Machine-learning estimates for possibly hypothetical materials (not first-principles results):

[ML-PBEsol] Pd2S [Pnma]: ρ(300 K) = 69 μΩ·cm
[ML-HSE06] C14H15NO [#2]: estimated band gap Eg = 4.02 eV
[ML-r²SCAN] Th3Sc2BeSi5 [#146]: shear modulus μ = 57 GPa
[ML-r²SCAN] ScGeNbO6 [#14]: optical dielectric constant calculated with r2SCAN = 4.79
[ML-r2SCAN+rVV10] amorphous Zn57Zr22Sn21 oxide (remark: a learned potential made the glass): ΔEf = -2.16 eV/atom
[ML-r²SCAN] dicobalt silicide/zinc oxide (10-10) metal-semiconductor junction: interface energy = 1.74 J m⁻²
[ML-HSE06] Ba2IrSbO6 [P21/c]: estimated band gap Eg = 1.71 eV
[ML-DD-RSH-CAM] Zn4V2O9 [#4], substitutional Mn impurity at the vanadium site (Mn_V) (remark: further charges may be stable): (0/1+) thermodynamic transition level above the valence band edge = 1.06 eV
[ML-r2SCAN+rVV10 with HSE06 band edges] Fm-3m TiN(100) on Pnma BaI2(100) (remark: this method failed a lab check): Schottky barrier to the conduction band = 0.25 eV
[ML-r²SCAN] BaSb(PO4)2 [#147]: estimated band gap Eg = 0.48 eV
[ML-r²SCAN] LaY7O12 [#24], neutral vacancy on the O sublattice (VO), O-rich limit: formation enthalpy = 6.91 eV
[ML-r2SCAN+rVV10 with HSE06 band edges] monolayer antimonene on Pb(111) (remark: this method failed a lab check): Schottky barrier to the conduction band = 0.64 eV
[ML-r²SCAN] amorphous Co87Fe7B6 (remark: a learned potential made the glass): ΔEf = 0.09 eV/atom
[ML-r²SCAN] amorphous GeSeS (atomic ratio Ge:Se:S = 31:42:27) (remark: a learned potential made the glass): static k value = 6.95
[ML-r²SCAN] pentatungsten trisilicide/AlGaN2(10-10) metal-semiconductor junction: interface energy = 1.96 J m⁻²
[ML-r²SCAN] Gd3C2 [R-3c]: ΔEf = -0.27 eV/atom
[ML-r2SCAN+rVV10] amorphous La–Al–O (38.8 at.% La, 1.2 at.% Al and 60 at.% O) (remark: a learned potential made the glass): Young's modulus of elasticity = 76 GPa
[ML-r²SCAN] NaLi2Nb3O9(11-20) slab [#161]: surface formation energy = 1.08 J m⁻²
[ML-r²SCAN] ZrB [#63]: average linear thermal expansion coefficient at 300 K = 6.0 ppm/K
[ML-HSE06] NbO(AsO4) [#85], substitutional Ti impurity at the Nb site (TiNb) (remark: further charges may be stable): (1-/0) thermodynamic transition level above the valence band edge = 1.45 eV
[ML-r2SCAN+rVV10 with HSE06 band edges] Ta(110) on CaWO4(001) (scheelite structure): Schottky barrier to the conduction band = 1.18 eV
[ML-HSEsol] Mn6Fe5O11 [#119]: high-frequency dielectric constant = 4.77
[ML-HSE06] Hg3GeV4O14 [P1]: estimated band gap Eg = 3.18 eV
[ML-r²SCAN] Er3BAl3Ge2 [#189]: ρ(300 K) = 42.9 μΩ·cm
[an ML model of the study of a defect (r2SCAN, against HSE06's band edges)] AgCu2AsS4 [#121], interstitial O (O_i) (remark: further charges may be stable): defect formation energy at mid-gap under the most favorable growth conditions = 1.72 eV
[an ML model of a learned potential] amorphous Si80La14Sc6 oxynitride with 9% N: volumetric mass density = 2.99 g/cc
[ML-HSE06 with spin-orbit coupling where it matters, averaged at 300 K, over all directions] CsRaAs [#216]: avg. mh* at the HSE06 level = 0.95 m_e
[ML-LDA] Er6Ta2Al6V2CuSi4 [#99] (remark: 4f levels left out): estimated band gap Eg = 0.00 eV
[ML-r²SCAN] largely disordered Ni3Sr gate electrode on alumina (remark: a learned potential made the glass): work of separation with slabs frozen at the interface geometry = 2.61 J m⁻²
[ML-r2SCAN+rVV10] R-3m MgAl2Se4(0001) on Fm-3m Cu(111), fit 2 (remark: this method failed a lab check): ideal work of separation = 0.66 J m⁻²
[ML-r2SCAN+rVV10] RhSb2 [#64], single Rh ↔ Sb site swap, charge: 0: formation energy of a close antisite pair = 3.78 eV
[ML-r2SCAN+rVV10 with HSE06 band edges] rhombohedral indium monoselenide (0001)/ferroelectric orthorhombic hafnium oxide (210) heterostructure: valence band offset ΔEv (positive if lower in the substrate) = 1.66 eV